Surrogate-model predictions

Compound	Symmetry	System	Theory	Remark	Result
4H-SiC	-	B on Si's site next to Mg on Si's site	estimated HSE06	-	charge-neutral pair binding energy 0.89 eV
wurtzite GaN	P63mc	Ta_Ga substitution next to a Ga_i interstitial	ML-HSE06	shallow levels aren't counted	+3/+2 level relative to the VBM 2 eV
m-HfO2	-	complex of Mn in place of one Hf atom and a Sn atom occupying a Hf site	ML-predicted HSE06	-	pair binding energy at total charge -2 0.09 eV
monoclinic ZrO2	P21/c	B at a Zr site next to a Nb_Zr substitution	ML-HSE06	shallow levels aren't counted	+2/+1 transition level relative to the CBM (downward) 4.64 eV